Rough figures, taken from calculations and perturbed at random

According to approximate HSE06, the nearest-neighbour pair of the N interstitial and the O interstitial in 4H-SiC (space group P63mc) (remark: N_i–O_i can rearrange into a lower defect; N_i can rearrange into a lower defect) has a binding energy (positive if they attract) (Fermi level at the conduction band's bottom) of 1.12 eV.

According to approximate HSE06, Ga in place of one Al atom next to the Al vacancy in θ-Al2O3 has a binding energy (positive if they attract) (Ga_Al(0) + v_Al(0) → Ga_Al–v_Al(0)) of -0.08 eV.

According to approximate HSE06, Sc on Hf's site next to Ti on Hf's site in polar orthorhombic HfO2 has a Fermi-level-dependent binding energy at mid-gap of -0.06 eV.

At the approximate HSE06 level, In occupying one Ga site as a nearest neighbour of the P_N substitutional defect in wurtzite GaN shows a binding energy of the neutral pair of -0.17 eV.

At the approximate HSE06 level, a nearest-neighbor pair of an Al vacancy and Ge at an Al site in wurtzite AlN (space group P63mc) (remark: v_Al can rearrange into a lower defect) shows a binding energy (positive if they attract) (Ge_Al(+1) + v_Al(-1) → Ge_Al–v_Al(0)) of 0.62 eV.

At the approximate HSE06 level, a H_i interstitial beside Zn on the Si site in silicon shows a charge-conserving binding energy for Zn_Si(-2) + H_i(+1) → Zn_Si–H_i(-1) of 1.46 eV.

At the approximate HSE06 level, the C-on-O substitution as a nearest neighbour of substitutional Ge on the In site in bixbyite In2O3 shows a binding energy with pair and constituents neutral of 1.14 eV.

At the approximate HSE06 level, one C atom in place of a host N atom directly beside substitutional Mg on the Si site in β-Si3N4 (remark: C_N–Mg_Si can rearrange into a lower defect) shows a binding energy (Fermi level at mid-gap) of -1.51 eV.